# Predictions of a model fitted to DFT for real and hypothetical materials (not simulated directly)

When the point defect F_S in orthorhombic AuSrSF in Cmme, no. 67 is calculated with ML-r2SCAN with HSE06 band edges (remark: further charges may be stable), the (1-/0) charge transition level above the VBM is 0.55 eV. We ran ML-r2SCAN+rVV10 on the Ni (111)/Mg-ended KMgF3 (001) interface (remark: this method failed a lab check) and found that its ideal work of separation is 0.59 J m-2. When rhombohedral Ba2LiBO4 in R-3m, no. 166 is calculated with ML-r2SCAN, the directionally averaged lattice thermal conductivity κl at room temperature for a monoisotopic composition (Peierls–Boltzmann equation, r2SCAN) is 1.74 W/m·K. When the Ge/Al0.75Ga0.25As0.375P0.625 heterojunction, strained to Si0.5Ge0.5 (001) is calculated with ML-HSE06 + spin-orbit coupling (remark: this method failed a lab check), the valence band offset Ev(Ge) − Ev(Al0.75Ga0.25As0.375P0.625) is 1.39 eV. We ran ML-r2SCAN+rVV10 on monoclinic HgMgCa2S4(111) in P2/m, no. 10 and found that its ionization energy is 5.25 eV. We ran ML-r2SCAN+rVV10 on monoclinic N2H8MgF4 in P2_1/c, no. 14 and found that its E_f is -1.58 eV/atom. When cubic InAuAgSc in F-43m, no. 216 is calculated with ML-r2SCAN, the plasma frequency ωp is 5.12 eV. We ran ML-r2SCAN with HSE06 band edges on C on O's site in GaBO3 in R-3c (remark: further charges may be stable) and found that its (1-/0) charge transition level above the VBM is 3.29 eV. When the neutral point defect V_N in tetragonal SrSiN2 in I-42d, no. 122 (N-rich) is calculated with ML-r2SCAN, the defect formation energy is 4.98 eV. We ran an ML model of a dielectric-dependent hybrid + spin-orbit coupling on the La0.5Bi0.5Al0.25Sc0.75O3/PbTi0.5Ge0.5O3 heterojunction, strained to KTaO3 (001) (remark: this method failed a lab check) and found that its valence band offset Ev(La0.5Bi0.5Al0.25Sc0.75O3) − Ev(PbTi0.5Ge0.5O3) is -0.15 eV. When the Os (0001)/TiB (210) interface is calculated with ML-r2SCAN+rVV10 (remark: this method failed a lab check), the ideal work of separation is 5.15 J m-2. When Pt2Ge3 (100) covered by Sb2AsS2 (20-1) is calculated with ML-r2SCAN+rVV10 (remark: this method failed a lab check), the ideal work of separation is 1.12 J m-2. We ran ML-HSE06 on orthorhombic CuNd2KO4(010) in Cmcm, no. 63 (from the bulk band edges) (remark: 4f levels left out) and found that its ionization energy is 3.55 eV. When trigonal Mn2AcO6 in P-31m, no. 162 is calculated with ML-r2SCAN+rVV10, the E_f is -2.42 eV/atom. When monoclinic MgCa2O3 in C2/c, no. 15 is calculated with ML-HSE06, the predicted bandgap is 5.67 eV. When ScTiCuRu in P4mm is calculated with ML-r2SCAN, the shear modulus is 65 GPa. We ran ML-G0W0 with spin-orbit coupling on trigonal Pb2Ca3O7 in P3c1, no. 158 and found that its predicted bandgap is 2.44 eV. We ran ML-r2SCAN on tetragonal AlCuPd2(112) in P4/mmm, no. 123 and found that its surface formation energy is 1.69 J m-2. We ran ML-r2SCAN+rVV10 on CuZn(110) on IrO2(100) (rutile structure) (remark: this method failed a lab check) and found that its ideal work of separation is 2.70 J m-2. When PbCa2CoO5 in I4/mcm is calculated with ML-r2SCAN+U and HSE06, the εs is 25.5. When monoclinic YPSe3 in P2_1/c, no. 14 is calculated with ML-DD-RSH-CAM with spin-orbit coupling, the predicted bandgap is 2.38 eV. We ran ML-r2SCAN on Mo3Ca on amorphous Al2O3 with 7 O/nm² between them (remark: a learned potential made the glass) and found that its ideal work of separation with unrelaxed surfaces is 2.28 J m-2. We ran ML-r2SCAN on 52.1HfO2–21.2Al2O3–15.8La2O3–11SrO glass (mol%) (remark: a learned potential made the glass) and found that its static relative permittivity εr is 16.7. We ran ML-r2SCAN and r2SCAN+rVV10 on trigonal InZn2PSe2 in P3m1, no. 156 and found that its εs is 10.4.